Approximate values: calculated results with some random noise added.

Using approximate r2SCAN+rVV10 with HSE06 band edges, we find that the VBO (MoS₂ − Mo₀.₂₅W₀.₇₅Te₂) for 1L-Mo₀.₂₅W₀.₇₅Te₂/1L-MoS₂ (remark: this method failed a lab check: barrier for holes) is -1.21 eV.
Modelling 1L-WTe₂/1L-PtSeTe (remark: this method failed a lab check: barrier for holes) with approximate r2SCAN+rVV10 with HSE06 band edges, one finds that the VBO (PtSeTe − WTe₂) is about 0.3 eV.
The approximate r2SCAN+rVV10 with HSE06 band edges data give the VBO (Sb₂Te₃ − WSeS) for 1L-WSeS/1L-Sb₂Te₃ (remark: this method failed a lab check: barrier for holes) as 1.0 eV.
Evaluating the VBO (Sb₂Te₂Se − GaS) for GaS on Sb2Te2Se (remark: this method failed a lab check: barrier for holes) with approximate r2SCAN+rVV10 with HSE06 band edges gives about 1.27 eV.
Modelling 1L-LaOBr/1L-WTeS (remark: this method failed a lab check: barrier for holes) with approximate r2SCAN+rVV10 with HSE06 band edges, one finds that the VBO (WTeS − LaOBr) is 1.59 eV.
Note that the approximate r2SCAN+rVV10 with HSE06 band edges VBO (ZnPS₃ − SnSe) for 1L-SnSe/1L-ZnPS₃ (remark: this method failed a lab check: barrier for holes) is -2.23 eV.
The table lists the approximate r2SCAN+rVV10 with HSE06 band edges VBO (WS₂ − GeSe) for 1L-GeSe/1L-WS₂ (remark: this method failed a lab check: barrier for holes) as about -0.96 eV.
The approximate r2SCAN+rVV10 with HSE06 band edges VBO (PtTe₂ − SnS) for SnS on PtTe2 (remark: this method failed a lab check: barrier for holes) is 0.1 eV.
The approximate r2SCAN+rVV10 with HSE06 band edges prediction for the VBO (Mo₀.₅W₀.₅S₂ − PtSSe) of 1L-PtSSe/1L-Mo₀.₅W₀.₅S₂ (remark: this method failed a lab check: barrier for holes) is about 0.32 eV.
Question: For 1L-Ca(OH)₂/1L-Mo₀.₂₅W₀.₇₅Te₂ (remark: this method failed a lab check: barrier for holes), what is the VBO (Mo₀.₂₅W₀.₇₅Te₂ − Ca(OH)₂) in approximate r2SCAN+rVV10 with HSE06 band edges? Answer: 1.57 eV.
The VBO (HfSeS − GaSe) that approximate r2SCAN+rVV10 with HSE06 band edges assigns to 1L-GaSe/1L-HfSeS (remark: this method failed a lab check: barrier for holes) is -0.01 eV.
With exchange and correlation described by approximate r2SCAN+rVV10 with HSE06 band edges, the VBO (WSeTe − MoS₂) for MoS2 on WSeTe (remark: this method failed a lab check: barrier for holes) is about 1.7 eV.
Note that the approximate r2SCAN+rVV10 with HSE06 band edges VBO (Mo₀.₇₅W₀.₂₅Se₂ − HfSSe) for 1L-HfSSe/1L-Mo₀.₇₅W₀.₂₅Se₂ (remark: this method failed a lab check: barrier for holes) is 0.88 eV.
Within the approximate r2SCAN+rVV10 with HSE06 band edges approximation, the VBO (InSe − LaOCl) for 1L-LaOCl/1L-InSe (remark: this method failed a lab check: barrier for holes) takes the value 1.4 eV.
The VBO (MoSeTe − InSe) obtained with approximate r2SCAN+rVV10 with HSE06 band edges for 1L-InSe/1L-MoSeTe (remark: this method failed a lab check: barrier for holes) is about 1.31 eV.
